Machine-learning estimates, not calculations

With ML-estimated hybrid DFT (HSE06), we obtain for the silicon–strontium complex (SiHf–SrZr) in ordered Hf$_{0.5}$Zr$_{0.5}$O$_{2}$ (space group No. 7) (ordered arrangement of the alloy atoms) (remark: shallow levels aren't counted) a (0/2−) defect level below the bottom of the conduction band of 3.99 eV.
With estimated hybrid DFT (HSE06), we obtain for the beryllium–beryllium complex (BeGa–BeIn) in InGaZnO$_{4}$ (indium gallium zinc oxide) (space group No. 10) (ordered arrangement of the alloy atoms) (remark: shallow levels aren't counted) a (−/2−) defect level below the bottom of the conduction band of 1.71 eV.
With surrogate hybrid DFT (HSE06), we obtain for the carbon–fluorine complex (CN–FN) in h-boron nitride (space group No. 194) (remark: shallow levels aren't counted) a (0/−) defect level below the bottom of the conduction band of 1.32 eV.
Calculations on the boron–iron complex (BHf–FeSi) in hafnon (hafnium(IV) silicate) with ML-predicted hybrid DFT (HSE06) (remark: shallow levels aren't counted) yield a (+/0) defect level below the bottom of the conduction band of 6.21 eV.
Calculations on the arsenic–tin complex (As$_{Sn}$–Sn$_{i}$) in rutile tin(IV) oxide with ML-hybrid DFT (HSE06) (remark: shallow levels aren't counted) yield a (3+/+) defect level below the bottom of the conduction band of 0.67 eV.
Calculations on Ge on Si's site next to interstitial Mn in diamond cubic Si (space group Fd-3m) with ML-predicted hybrid DFT (HSE06) (remark: shallow levels aren't counted) yield a (+/0) defect level below the bottom of the conduction band of 0.14 eV.
Calculations on the tellurium–lithium complex (Te$_{O}$–Li$_{i}$) in alpha-quartz silicon(IV) oxide (space group No. 154) with estimated hybrid DFT (HSE06) (remark: shallow levels aren't counted) yield a (2+/+) defect level below the bottom of the conduction band of 6.9 eV.
With ML-hybrid DFT (HSE06), we obtain for the tellurium–iron complex (Te$_{O}$–Fe$_{i}$) in polar orthorhombic hafnium(IV) oxide (space group No. 29) (remark: shallow levels aren't counted) a (4+/3+) defect level below the bottom of the conduction band of 4.64 eV.